Output of a DFT surrogate for real and hypothetical materials (not simulated directly).

Within ML-DFT-r2SCAN, the neutral O vacancy (V<sub>O</sub>) in MgHo<sub>2</sub>O<sub>4</sub> in Fd-3m (O-rich) is found to have a defect formation energy of 7.10 eV.
a Mo<sub>2</sub>N (001) contact to Y<sub>2</sub>Si<sub>2</sub>O<sub>7</sub> (110) was studied in ML-r2SCAN+rVV10 with HSE06 band edges (remark: this method failed a lab check), where its electron barrier equals 1.84 eV.
Within ML-DFT-r2SCAN, an amorphous SiO<sub>2</sub>/HfO<sub>2</sub> stack with an oxide layer whose cations are 50% beryllium and 50% radium (remark: a learned potential made the glass; this method failed a lab check; the HfO2 is largely crystalline) is found to have a threshold shift of -0.669 V.
an a-ZrO<sub>2</sub> gate dielectric on Si<sub>3</sub>Ge was studied in ML-r2SCAN with hybrid band edges (remark: a learned potential made the glass; this method failed a lab check), where its electron barrier equals 1.32 eV.
Within ML-DFT-r2SCAN, a (101̄4)-oriented lithium nitrate surface in R3̄c (from the bulk band edges) is found to have an ionization energy of 7.70 eV.
Within ML-r2SCAN+rVV10, a-As–Sb–Te–Se (4 at.% As, 6 at.% Sb, 60 at.% Te and 30 at.% Se) (remark: a learned potential made the glass) is found to have a density of 5.41 g/cm³.
Within ML-r2SCAN+rVV10 with HSE06 band edges, a V<sub>3</sub>Si (100) contact to WSe<sub>2</sub> (0001) (remark: this method failed a lab check) is found to have an electron barrier of 0.58 eV.
An isolated Ru solute atom in face-centered cubic Al was studied in ML-DFT-r2SCAN, where its heat of solution from its element equals -1.84 eV.